Machine-learning estimates, not calculations

## I-42m Zr3GeO8(001) on Fm-3m K2PtCl6(111)
ML-estimated r2SCAN+rVV10 results
work of separation (WoS): 0.33 J/m2

## cubic YPd3 (111)/rhombohedral NaBiO3 (0001) interface
ML-estimated r2SCAN+rVV10 results
remark: this method failed a lab check: work of separation
work of separation (WoS): 2.81 J/m2

## rock-salt InTe (100)/trigonal BaMg2P2 (0001) interface
ML-estimated r2SCAN+rVV10 results
remark: this method failed a lab check: work of separation
work of separation (WoS): 0.63 J/m2

## Im-3m Li(110) on Pna21 ZnSiN2(010)
ML-estimated r2SCAN+rVV10 results
remark: this method failed a lab check: work of separation
work of separation (WoS): 1.81 J/m2

## CaCu5-type ThIr5 (0001)/cubic LaRh2 (111) interface
ML-estimated r2SCAN+rVV10 results
work of separation (WoS): 4.31 J/m2

## tetragonal BaHI (001)/orthorhombic Pb3O4 (100) interface
ML-estimated r2SCAN+rVV10 results
work of separation (WoS): 0.29 J/m2

## AgMg (110) bonded to ZrN (001)
ML-estimated r2SCAN+rVV10 results
remark: this method has passed no lab check, and failed one on pairs that react
interfacial cleavage energy: 1.55 J/m2

## tetragonal CsAgO (100)/hexagonal MoSe2 (0001) interface
ML-estimated r2SCAN+rVV10 results
work of separation (WoS): 0.2 J/m2

## cubic PbS (100)/tetragonal GeO2 (110) interface
ML-estimated r2SCAN+rVV10 results
work of separation (WoS): 0.48 J/m2

## hexagonal SrPd5 (0001)/rhombohedral Pt3Te4 (0001) interface
ML-estimated r2SCAN+rVV10 results
work of separation (WoS): 1.95 J/m2

## I41md NbAs(001) on I4/mmm TiAl3(101)
ML-estimated r2SCAN+rVV10 results
work of separation (WoS): 4.31 J/m2

## WC-type MoP (10-11)/hexagonal Co (0001) interface
ML-estimated r2SCAN+rVV10 results
work of separation (WoS): 4.05 J/m2